Machine-learning estimates, not calculations

Crystal; Space group; Case; Theory; Remark; Result
zinc-blende GaAs; F-43m; Mo_Ga-Fe_i pair; ML-predicted HSE06; shallow levels aren't counted; ε(+2/+1) referenced to the valence band edge 0.18 eV
β-Ga2O3; -; N-on-O substitution directly beside Mo at a site normally held by Ga; ML-HSE06; shallow levels aren't counted; transition level above valence band (+4/+2) 0.5 eV
monoclinic HfO2; P21/c; Li in place of one Hf atom next to Ti substituting for Hf; ML-predicted HSE06; -; binding energy associated with Li_Hf(0) + Ti_Hf(0) → Li_Hf–Ti_Hf(0) 0.33 eV
wurtzite ZnO; -; nearest-neighbour pair of a single F interstitial and Ca on the Zn sublattice; ML-estimated HSE06; shallow levels aren't counted; (+1/0) level measured from the valence band maximum 0.11 eV